formula, symmetry, theory, "ħω_p (intraband, unscreened) [eV]"
monoclinic ScMn₃Co₄Si₈B₅₂, Cm, ML-r2SCAN meta-GGA, 1.5
cubic OPdCuZr, F4̄3m, ML-r2SCAN meta-GGA, 4.3
Pd8SnSb2, Immm, ML-r2SCAN meta-GGA, 4.6
tetragonal TaW₂, P4/mmm, ML-r2SCAN meta-GGA, 6.8